cubic platinum(IV) sulfide (space group Fd-3m); ML-r²SCAN; phonon free energy at 600 K: -97 meV/atom
monoclinic SrCuOsO5 (space group C2/c); ML-r²SCAN; phonon free energy at 600 K: -69 meV/atom